A fitted model's guesses (not calculations):

rhombohedral yttrium hafnium carbide YHf$_{4}$C$_{5}$ [R-3m]
functional: ML-r²SCAN
bulk over shear modulus: 1.36

La7Sc35Co13Pd2 [C2/m]
functional: ML-r²SCAN
bulk over shear modulus: 2.62

orthorhombic yttrium gallium cobalt germanide Y$_{2}$GaCoGe [Pmmn]
functional: ML-r²SCAN
bulk over shear modulus: 1.70

tetragonal K$_{4}$Fe$_{11}$Cu$_{6}$Ge$_{6}$O$_{35}$ [P-42$_{1}$m]
functional: ML-r²SCAN+U
bulk over shear modulus: 2.40

rhombohedral intermetallic ScCa$_{3}$Bi$_{3}$ [R-3]
functional: ML-r²SCAN+rVV10
bulk over shear modulus: 1.87

monoclinic Ga$_{3}$GeP$_{7}$ [P2$_{1}$/m]
functional: ML-r²SCAN
bulk over shear modulus: 1.41

orthorhombic lithium lanthanum silver oxide LiLa$_{4}$AgO$_{8}$ [Cmmm]
functional: ML-r²SCAN
bulk over shear modulus: 2.10

LaNiGa [C2/m]
functional: ML-r²SCAN
bulk over shear modulus: 2.26